Neither calculated nor measured, every value below is a machine-learned model's estimate of what the named method would find. Some random noise has been added.

Surrogate r²SCAN | Na₂O (111) (antifluorite type) coated with Ir (001), with C at an areal density of 5.8 nm^-2 at the boundary (remark: not checked against measurements) | interfacial work of separation (both surfaces relaxed, impurity retained by the one that binds it more strongly) | 0.3 J m⁻²
The predicted work of separation for OsB₂ (210) (ruthenium diboride type) coated with Sn (100), with 7.5 C atoms per square nanometre at the boundary (remark: this method has passed no lab check, and failed one on pairs that react), using surrogate r²SCAN+rVV10, is about 1.3 J m⁻².
Applied to the Pb (001)-on-RuSi (110) (caesium chloride type) interface carrying Cr impurities at 2.8e14 cm⁻² (remark: this method has passed no lab check, and failed one on pairs that react), surrogate r²SCAN+rVV10 gives the relaxed work of separation (cost per unit area of detaching the film, with the impurity on the more favourable face) as 1.7 J m⁻².
The predicted work of separation (relaxed separated slabs minus the joined interface, per unit area, with the impurity on its preferred side) for the In (101)/VSi-terminated V₃Si (001) (A15 type) interface after the addition of H at a coverage of 0.83 ML (remark: this method has passed no lab check, and failed one on pairs that react), using surrogate r²SCAN+rVV10, is about 1.4 J m⁻².
As for the interface between W (110) and B-terminated HfB₂ (0001) (aluminium diboride type) containing an amount of B equivalent to 0.92 ML (remark: this method has passed no lab check, and failed one on pairs that react), the relaxed separation energy per unit area with surrogate r²SCAN+rVV10 comes out at 4.1 J m⁻².
Question: For Mo (110)/ScPO₄ (100) (zircon type) with 0.82 ML of C between film and substrate (remark: not checked against measurements), what is the relaxed interfacial work of separation in surrogate r²SCAN? Answer: 0.5 J m⁻².
Result for an interface holding O at an areal density of 8.4 nm^-2 between In (101) and RuSi (110) (caesium chloride type) (remark: this method has passed no lab check, and failed one on pairs that react), surrogate r²SCAN+rVV10 level, interfacial work of separation (both surfaces relaxed, impurity retained by the one that binds it more strongly): 1.2 J m⁻².
Surrogate r²SCAN+rVV10 predicts the relaxed work of adhesion for Ni (111) deposited over Al at 0.50 monolayer coverage on Bi₂O₃ (1̄01) (bismite type) (remark: this method failed a lab check: a work of adhesion's change between two substrates) to be 2.10 J m⁻².
In the surrogate r²SCAN description of Pb (001) on TaN (110) (rock salt structure) with 11.0 atoms of S per square nanometre trapped beneath the film (remark: not checked against measurements), the work of separation (relaxed separated slabs minus the joined interface, per unit area, with the impurity on its preferred side) is 1.0 J m⁻².
If you need the work of separation (relaxed, with the impurity staying on whichever surface gives the lower energy) for Nb (110) in contact with Ti₂N (111) (anti-rutile type) across an interface containing 2.3 atoms of C per square nanometre (remark: not checked against measurements), surrogate r²SCAN gives 3.56 J m⁻².
What does surrogate r²SCAN give for the work of separation (relaxed separated slabs minus the joined interface, per unit area, with the impurity on its preferred side) of a layer of TiN (001) on a substrate of ZrO₂ (210) (polar orthorhombic hafnia structure) with an amount of S equivalent to 0.50 ML sandwiched between them (remark: not checked against measurements)? about 0.28 J m⁻².
For an overlayer of Mo (110) on LaScO₃ (001) (orthorhombic perovskite type) with P impurities at 1.1e15 cm⁻² at the buried interface (remark: this method failed a lab check: a work of adhesion's change between two substrates), the relaxed work of separation expected from surrogate r²SCAN+rVV10 is 1.00 J m⁻².
The relaxed adhesion energy (work per area to split the interface, minimized over which surface keeps the impurity) for an overlayer of Ag (111) on TaN (001) (rock salt structure) with O at a dose of 1.2e15 cm^-2 at the buried interface (remark: not checked against measurements), according to surrogate r²SCAN, is about 0.3 J m⁻².
Here the work of separation for a layer of Ga (010) on a substrate of BeO (112̄0) (wurtzite type) with 11.8 H atoms per square nanometre sandwiched between them (remark: not checked against measurements) is given by surrogate r²SCAN as about 0.1 J m⁻².
For the NiAl (110)-on-TaN (112̄0) (ε-TaN structure) interface carrying 2.9 Al atoms per square nanometre (remark: not checked against measurements), the separation energy per unit area (after relaxation, impurity kept on the side that minimizes the energy) at the surrogate r²SCAN level of theory is about 1.0 J m⁻².
